Machine-learning estimates, not calculations

ML-estimated HSE06 gives the vanadium interstitial paired with titanium on the hafnium site in baddeleyite-type HfO2 a binding energy (positive if they attract) (Ti_Hf(-1) + vanadium_i(+1) → Ti_Hf–vanadium_i(0)) of 0.94 eV.